Rough figures, taken from calculations and perturbed at random

Formula & Space group & Case & Theory & E$_m$ (3D) [eV] \\
\hline
tungsten & Im$\bar{3}$m & In–vacancy pair moving on the W sublattice, bcc & approximate DFT (r2SCAN) & 2.35 \\